Estimated by a model fitted to DFT

Compound & Theory & Work of separation [J/m²] \\
\hline
NbRh$_3$(111)/tetragonal MoO$_2$(100) interface & surrogate r2SCAN+rVV10 & 2.5 \\